| compound | symmetry | case | method | remark | result |
|---|---|---|---|---|---|
| bilayer Mg2I5 | - | - | ML-r2SCAN+rVV10 | this method failed a lab check | work of separation 0.191 J m-2 |
| monolayer BiOCl on Fe(110) | - | - | ML-r2SCAN+rVV10 | - | energy per unit area to separate the interface into unrelaxed slabs 0.65 J m-2 |
| Cd3 F24 K10 Ni3 | P4/mmm, No. 123 | - | ML-r²SCAN | - | predicted energy gap 0.19 eV |
| RbRuS2 | C2/c | - | ML-r2SCAN+rVV10 | - | predicted energy gap 0.08 eV |
| cubic PdCu<sub>3</sub> (100) on top of cubic RbF (100) | - | - | ML-r2SCAN+rVV10 with HSE06 band edges | this method failed a lab check | Φ<sub>Bn</sub> 3.04 eV |
| Zn | C2/m, No. 12 | Mg in dilute solid solution | ML-r2SCAN+rVV10 | - | impurity solution energy relative to its pure element 0.06 eV |
| Pb(111) on Ca-ended CaTiO3(010) (orthorhombic perovskite structure) | - | - | ML-r2SCAN+rVV10 with HSE06 band edges | - | Φ<sub>Bn</sub> 1.22 eV |
| ScHf4P5 | P4/mmm | (113) surface | ML-r²SCAN | - | γ<sub>surf</sub> 1.06 J m-2 |